Surrogate-model predictions

We ran ML-predicted r2SCAN+rVV10 on P63/mmc Ta2AlC(0001) on P21/m Bi2In4S9(001) (remark: this method failed a lab check: work of separation) and found that its work of separation is 3.08 J/m². We ran ML-predicted r2SCAN+rVV10 on Zr(0001) on a V-terminated cubic perovskite-type SrVO₃(001) substrate (remark: this method has passed no lab check, and failed one on pairs that react) and found that its work of separation is 3.63 J/m². When rhombohedral LiPb(101̄1)/cubic LaNi₂(110) is calculated with ML-predicted r2SCAN+rVV10, the work of separation is 1.82 J/m². We ran ML-predicted r2SCAN+rVV10 on CsCl-type YbPd(110)/hexagonal Dy(101̄1) and found that its work of separation is 2.01 J/m². We ran ML-predicted r2SCAN+rVV10 on P63/mmc Mg(0001) on P4/mmm TiAlN2(001) [rock salt (100)] and found that its work of separation is 1.36 J/m². We ran ML-predicted r2SCAN+rVV10 on F-43m CdS(100) on I41/a BaMoO4(001) and found that its work of separation is 0.7 J/m². When rhombohedral Ti₅Al₂C₃(0001)/α-Th(100) is calculated with ML-predicted r2SCAN+rVV10, the work of separation is 2.66 J/m². We ran ML-predicted r2SCAN+rVV10 on cubic HoTl(111)/tetragonal Na₂HgO₂(110) (remark: this method failed a lab check: work of separation) and found that its work of separation is 1.72 J/m². When cubic SrHg(100)/trigonal SrMg₂N₂(101̄1) is calculated with ML-predicted r2SCAN+rVV10 (remark: this method failed a lab check: work of separation), the work of separation is 0.83 J/m². When cubic HfRu(111)/cubic V₃Sb(111) is calculated with ML-predicted r2SCAN+rVV10, the work of separation is 4.65 J/m². When I4/mcm Zr2Si(101) on P63/mmc WSe2(0001) is calculated with ML-predicted r2SCAN+rVV10 (remark: this method failed a lab check: work of separation), the work of separation is 0.87 J/m². We ran ML-predicted r2SCAN+rVV10 on hexagonal YB₂(101̄1)/face-centered cubic Ag(110) and found that its work of separation is 2.03 J/m². We ran ML-predicted r2SCAN+rVV10 on L12 ThRh₃(100)/B2 HoRh(111) and found that its work of separation is 4.12 J/m². When La(111) on a V-terminated 211 MAX-type V₂AlC(0001) substrate is calculated with ML-predicted r2SCAN+rVV10 (remark: this method has passed no lab check, and failed one on pairs that react), the work of separation is 2.99 J/m². We ran ML-predicted r2SCAN+rVV10 on Pm-3m TiRu(110) on Cmc21 Ge2ON2(110) (remark: this method failed a lab check: work of separation) and found that its work of separation is 2.99 J/m². We ran ML-predicted r2SCAN+rVV10 on cubic V₃Ge(100)/tetragonal InBi(001) and found that its work of separation is 1.91 J/m². We ran ML-predicted r2SCAN+rVV10 on orthorhombic BaCO₃(001)/hexagonal BeO(101̄0) and found that its work of separation is 0.46 J/m². We ran ML-predicted r2SCAN+rVV10 on orthorhombic SrSn(111)/cubic Rb₃AuO(110) (remark: this method failed a lab check: work of separation) and found that its work of separation is 0.56 J/m². We ran ML-predicted r2SCAN+rVV10 on L12 VIr₃(100)/hexagonal ZnO(101̄0) (remark: this method failed a lab check: work of separation) and found that its work of separation is 2.63 J/m². We ran ML-predicted r2SCAN+rVV10 on tetragonal AgLaOS(001)/half-Heusler ThNiSn(100) and found that its work of separation is 1.87 J/m². We ran ML-predicted r2SCAN+rVV10 on tetragonal CaMoO₄(112)/tetragonal SrWO₄(112) and found that its work of separation is 1.43 J/m². When Fd-3m LiGa(111) on P4/nmm ZrS(001) is calculated with ML-predicted r2SCAN+rVV10, the work of separation is 0.66 J/m². When tetragonal Fe₂B(001)/α-Th(100) is calculated with ML-predicted r2SCAN+rVV10, the work of separation is 4.43 J/m². When Ca(001) on an Al-terminated γ-LiAlO2-type LiAlO₂(101) substrate is calculated with ML-predicted r2SCAN+rVV10 (remark: this method failed a lab check: a work of adhesion's change between two substrates), the work of separation is 1.92 J/m².